Learned estimates of DFT results for materials that may not exist

We ran an ML model of a dielectric-dependent hybrid with spin–orbit coupling on the SrHfO3/Ba0.5Sr0.5ZrO3 heterojunction on Sr0.5Pb0.5ZrO3(001) (remark: this method failed a lab check) and found that its valence band discontinuity ΔE_v (positive if higher in SrHfO3) is -0.05 eV.